Estimated by a model fitted to DFT

formula  theory  remark  work of interfacial separation [J m-2]
P4/mmm PdHg(110)/P6_3/mmc Dy(0001) stack  estimated r2SCAN+rVV10  -  2.76
Cmcm TiSi2(001)/Pnma BeAl2O4(100) stack  estimated r2SCAN+rVV10  this method failed a lab check: work of separation  1.32
Fm-3m AcH2(111)/C2/m TaTe2(20-1) stack  estimated r2SCAN+rVV10  -  1.14
Pnma NiGe(011)/Pnma Ca2SiO4(110) stack  estimated r2SCAN+rVV10  this method failed a lab check: work of separation  0.76